A fitted model's guesses.

Mg$_2$OTi$_3$(111) surface [P4$_1$32, cubic] / ML-r²SCAN / γ$_{surf}$: 1.52 J/m2
a-P$_2$Ti$_2$S$_9$ gate dielectric on GaN / ML-r2SCAN with hybrid band edges (remark: a learned potential made the glass; this method failed a lab check) / conduction-edge offset (P$_2$Ti$_2$S$_9$ relative to GaN): 1.18 eV